Estimates, from a fitted model

For each compound: ML-estimated Debye temperature [K]; ML-estimated bulk modulus [GPa]; ML-estimated heat conductivity [W/m·K]
Co2S 420 154 4.1
Sr2TiBiO6 380 139 2.1
HfP<sub>1.6</sub>S<sub>0.4</sub> 400 147 9
Ga5Al4Bi5 190 45.1 3.6
SrMg<sub>2</sub>P<sub>2</sub> 420 55 6.9
Sc<sub>5</sub>Sb<sub>0.3</sub>Si<sub>5.7</sub>Pd<sub>4</sub> 420 127 6.5
BaAg<sub>2</sub>SnTe<sub>2</sub>Se<sub>2</sub> 150 30.1 0.43
Mn9Sb4Ni 270 66 5.0